Within ML-DFT (r2SCAN), Ba₂EuCu₂NbO₈ in I4/mcm is found to have an electron effective mass of 4.9 m_e.
Within ML-DFT (r2SCAN), BaSrCaMoO₆ in Pnma is found to have an electron effective mass of 1.11 m_e.
Within ML-DFT (r2SCAN), Ba₆TeS₅ in C2/m is found to have an electron effective mass of 0.44 m_e.
Within ML-r2SCAN+rVV10, Li2HgI4 in P63/mmc is found to have an electron effective mass of 0.41 m_e.
ZnBeI₄ in I222 was studied in ML-r2SCAN+rVV10, where its electron effective mass equals 0.82 m_e.
Na₃LiRuO₅ in P1̄ was studied in ML-DFT (r2SCAN), where its electron effective mass equals 13.1 m_e.
KNa2SbBr6 in R3 was studied in ML-r2SCAN+rVV10, where its electron effective mass equals 2.34 m_e.
SrLaV2O6 in Pm was studied in ML-r2SCAN+U, where its electron effective mass equals 1.69 m_e.
Within ML-DFT (r2SCAN), Mg₈Be₃Zn₉C₄N₈ in P1̄ is found to have an electron effective mass of 0.237 m_e.
Na₂ZnSiSe₄ in I4̄ was studied in ML-r2SCAN, without spin-orbit coupling, over all directions, where its electron effective mass equals 0.255 m_e.
CsKAgTeBr in Cmc2₁ was studied in ML-r2SCAN+rVV10, where its electron effective mass equals 0.250 m_e.
Within ML-r2SCAN+U, spinel Li₂MgMn₃O₈ is found to have an electron effective mass of 1.65 m_e.